# Values estimated by a neural network for real and hypothetical materials

## Y2Cu2Ga (P4/mbm), (212) surface
ML-r2SCAN results
surface energy: 1.26 J/m²